Surrogate-model predictions

crystal & method & work of separation [J/m²] \\
\hline
Fm-3m Ca(100) on Pm-3n V3Sn(100) & estimated r²SCAN+rVV10 & 2 \\